A fitted model's guesses (not first-principles results).

compound & space group & theory & normalized volume derivative of the magnetic moment, (V/M)(dM/dV) \\
\hline
TaReO6 & P21/m & ML-DFT-r2SCAN & 0.3 \\